Surrogate-model predictions

estimated HSE06 predicts that the titanium-arsenic pair (Ti_Al–As_N) in wurtzite AlN has a binding energy of the complex (As_N× + Ti_Al′ ⇌ (As_N-Ti_Al)′, > 0 is attractive) of 0.68 eV.

surrogate HSE06 gives the potassium-indium pair (K_Zr–In_Zr) in monoclinic O2Zr (P21/c) a binding energy of the complex (In_Zr′ + K_Zr• ⇌ (In_Zr-K_Zr)×, > 0 is attractive) of 0.91 eV.

ML-estimated HSE06 predicts that the lithium-silicon pair (Li_i–Si_Ga) in 3C-GaP has a binding energy of the complex (Si_Ga• + Li_i• ⇌ (Si_Ga-Li_i)••, > 0 is attractive) of -0.43 eV.

surrogate HSE06 predicts that O on N's site next to interstitial Be in wurtzite GaN (P63mc) has a binding energy of the complex (neutral pair from neutral constituents, > 0 is attractive) of 0.04 eV.

ML-estimated HSE06 gives As on Ga's site next to Si on Sb's site in zinc-blende GaSb (F-43m) a binding energy of the complex (As_Ga•• + Si_Sb′ ⇌ (As_Ga-Si_Sb)•, > 0 is attractive) of 0.6 eV.

ML-predicted HSE06 predicts that the vacancy-iron pair (V_Si–Fe_Si) in low quartz (O2Si) has a binding energy of the complex (Fe_Si′ + V_Si× ⇌ (Fe_Si-V_Si)′, > 0 is attractive) of 1.54 eV.

ML-predicted HSE06 gives the nitrogen-phosphorus pair (N_i–P_Si) in zinc-blende GeSi (an ordered alloy) a binding energy of the complex (P_Si• + N_i× ⇌ (P_Si-N_i)•, > 0 is attractive) of 0.26 eV.

ML-estimated HSE06 predicts that the silicon-carbon pair (Si_B–C_B) in hexagonal BN has a binding energy of the complex (C_B• + Si_B• ⇌ (C_B-Si_B)••, > 0 is attractive) of -0.9 eV.

ML-HSE06 gives the copper-lanthanum pair (Cu_i–La_C) in 4H-CSi a binding energy of the complex (La_C• + Cu_i• ⇌ (La_C-Cu_i)••, > 0 is attractive) of 0.62 eV.

ML-predicted HSE06 predicts that Mg on Y's site next to interstitial N in cubic Y2O3 (Ia-3) has a binding energy of the complex (n-type limit, EF = Ec, > 0 is attractive) of -0.66 eV.

estimated HSE06 gives the molybdenum-carbon pair (Mo_Be–C_Be) in bromellite (BeO) a binding energy of the complex (p-type limit, EF = Ev, > 0 is attractive) of -2.24 eV.

estimated HSE06 gives interstitial H next to interstitial Ni in CuAu-I ordered InGaAs2 (P-4m2) (an ordered alloy) a binding energy of the complex (H_i• + Ni_i× ⇌ (H_i-Ni_i)•, > 0 is attractive) of 0.28 eV.

ML-predicted HSE06 predicts that the tin-silver pair (Sn_Hf–Ag_Hf) in monoclinic HfO2 has a binding energy of the complex (Ag_Hf′ + Sn_Hf× ⇌ (Ag_Hf-Sn_Hf)′, > 0 is attractive) of 0.24 eV.

estimated HSE06 predicts that W on Cd's site next to interstitial C in zinc-blende CdTe (F-43m) has a binding energy of the complex (W_Cd× + C_i× ⇌ (W_Cd-C_i)×, > 0 is attractive) of 0.69 eV.

ML-predicted HSE06 predicts that the tungsten-phosphorus pair (W_Hf–P_Zr) in HfO4Zr (Pc) (an ordered alloy) has a binding energy of the complex (P_Zr• + W_Hf•• ⇌ (P_Zr-W_Hf)•••, > 0 is attractive) of 0.53 eV.

ML-estimated HSE06 gives a vacancy of O next to interstitial Ga in beta-Ga2O3 (C2/m) a binding energy of the complex (V_O•• + Ga_i••• ⇌ (V_O-Ga_i)•••••, > 0 is attractive) of -1.46 eV.

ML-HSE06 predicts that F on O's site next to a vacancy of O in MgO (Fm-3m) has a binding energy of the complex (EF = Ev + Eg/2, > 0 is attractive) of -0.42 eV.

surrogate HSE06 predicts that the potassium-arsenic pair (K_Ga–As_Ga) in zinc-blende AsGa (F-43m) has a binding energy of the complex (As_Ga× + K_Ga′′ ⇌ (As_Ga-K_Ga)′′, > 0 is attractive) of 0.35 eV.

ML-HSE06 gives the vacancy-barium pair (V_O–Ba_Zn) in GaInO4Zn (P2/m) (an ordered alloy) a binding energy of the complex (neutral pair from neutral constituents, > 0 is attractive) of 0.67 eV.

surrogate HSE06 gives the titanium-beryllium pair (Ti_C–Be_C) in cubic diamond (C) a binding energy of the complex (neutral pair from neutral constituents, > 0 is attractive) of 4.03 eV.

ML-predicted HSE06 predicts that the copper-rhenium pair (Cu_i–Re_Al) in α-Al2O3 has a binding energy of the complex (Re_Al•• + Cu_i• ⇌ (Re_Al-Cu_i)•••, > 0 is attractive) of -0.32 eV.

ML-HSE06 predicts that the boron-boron pair (B_Mo–B_Mo) in molybdenite (MoS2) (P63/mmc) has a binding energy of the complex (B_Mo× + B_Mo× ⇌ (B_Mo-B_Mo)×, > 0 is attractive) of 1.03 eV.

ML-estimated HSE06 predicts that the fluorine-carbon pair (F_i–C_i) in diamond-cubic Ge has a binding energy of the complex (C_i× + F_i′ ⇌ (C_i-F_i)′, > 0 is attractive) of 0.97 eV.

surrogate HSE06 gives the scandium-aluminum pair (Sc_In–Al_In) in bixbyite In2O3 (Ia-3) a binding energy of the complex (EF = Ev + Eg/2, > 0 is attractive) of -0.02 eV.